| Formula | Method | Remark | Work of separation (WoS) [J/m2] |
|---|---|---|---|
| Pnma LaInO3(110) on Pm-3m KMgF3(100) | ML-r2SCAN+rVV10 | this method failed a lab check | 1.14 |
| P63mc CdS(11-20) on P-4m2 InGaP2(100) [zincblende (110)] | ML-r2SCAN+rVV10 | this method failed a lab check | 1.03 |
| α-Al(110)/hexagonal LiPd(10-10) junction | ML-r2SCAN+rVV10 | this method failed a lab check | 3.45 |
| MAX-phase Ti2GaN(0001)/PuBr3-type DyCl3(001) junction | ML-r2SCAN+rVV10 | this method failed a lab check | 1.10 |
| B1 LiF(100)/cubic ZnS(100) junction | ML-r2SCAN+rVV10 | this method failed a lab check | 0.41 |
| P42/mnm MoO2(100) on Pm-3m LaPb3(100) | ML-r2SCAN+rVV10 | this method failed a lab check | 1.78 |
| P63/mmc ZrNi3(10-11) on Pmc21 AlInN2(010) [wurtzite (10-10)] | ML-r2SCAN+rVV10 | this method failed a lab check | 3.31 |
| trigonal Ta2C(10-10)/trigonal CaMg2Bi2(10-11) junction | ML-r2SCAN+rVV10 | this method failed a lab check | 2.24 |
| hexagonal Si3N4(10-10)/monoclinic Y2MoO6(100) junction | ML-r2SCAN+rVV10 | this method failed a lab check | 2.19 |
| cubic TiN(100)/α-B6O(01-12) junction | ML-r2SCAN+rVV10 | this method failed a lab check | 2.10 |
| body-centered cubic V(100)/orthorhombic RuSb2(010) junction | ML-r2SCAN+rVV10 | this method failed a lab check | 2.98 |
| monoclinic InTaO4(110)/foordite SnNb2O6(001) junction | ML-r2SCAN+rVV10 | this method failed a lab check | 1.49 |
| tetragonal Mn2Au(001)/tetragonal Ba3SiO5(001) junction | ML-r2SCAN+rVV10 | this method failed a lab check | 1.09 |
| tetragonal SrTiN2(001)/hexagonal MoTe2(0001) junction | ML-r2SCAN+rVV10 | this method failed a lab check | 0.51 |
| cubic ScN(100)/trigonal Cs2PtC2(10-10) junction | ML-r2SCAN+rVV10 | this method failed a lab check | 0.26 |
| NaCl-type PaN(100)/orthorhombic HfSi2(021) junction | ML-r2SCAN+rVV10 | this method failed a lab check | 2.37 |
| cubic BaSe(100)/B1 LiF(100) junction | ML-r2SCAN+rVV10 | this method failed a lab check | 0.31 |
| cubic AlSb(110)/rutile-type CoF2(100) junction, lattice match 2 | ML-r2SCAN+rVV10 | this method failed a lab check | 1.05 |
| cubic SrF2(111)/cubic Bi4Si3O12(100) junction | ML-r2SCAN+rVV10 | this method failed a lab check | 0.51 |
| zircon-type ZrSiO4(110)/orthorhombic SrCaSn(101) junction | ML-r2SCAN+rVV10 | this method failed a lab check | 1.08 |
| cubic Laves phase HfMo2(110)/TiSi2(010) [Fddd] junction, lattice match 3 | ML-r2SCAN+rVV10 | this method failed a lab check | 4.32 |
| wolframite-type NiWO4(010)/monoclinic V2O5(001) junction | ML-r2SCAN+rVV10 | this method failed a lab check | 0.40 |
| monoclinic PbTi3O7(001)/CsCl-type HoMg(110) junction | ML-r2SCAN+rVV10 | this method failed a lab check | 3.08 |
| orthorhombic NiGe(001)/hexagonal Nb5N6(0001) junction, lattice match 2 | ML-r2SCAN+rVV10 | this method failed a lab check | 2.27 |
| Pm-3m LaMg(110) on I41/a CaZnF4(001) | ML-r2SCAN+rVV10 | this method failed a lab check | 1.83 |
| fcc Cu(100)/chalcopyrite CuAlTe2(001) junction | ML-r2SCAN+rVV10 | this method failed a lab check | 1.54 |
| Pbam PbZrO3(011) on P-3m1 BaMg2Bi2(10-11) | ML-r2SCAN+rVV10 | this method failed a lab check | 0.99 |
| P-3m1 Sc2C(0001) on Im-3m Mo(110) | ML-r2SCAN+rVV10 | this method failed a lab check | 3.49 |
| cubic Pd13Te3(100)/tetragonal NbRu(101) junction | ML-r2SCAN+rVV10 | this method failed a lab check | 3.90 |
| Fm-3m Au(100) on R-3m CuCrO2(1-102) | ML-r2SCAN+rVV10 | this method failed a lab check | 1.20 |
| Fm-3m ZrN(100) on R-3m KTbS2(10-14) | ML-r2SCAN+rVV10 | this method failed a lab check | 0.83 |
| Pnnm FeP2(101) on F-43m ZnS(100) | ML-r2SCAN+rVV10 | this method failed a lab check | 1.45 |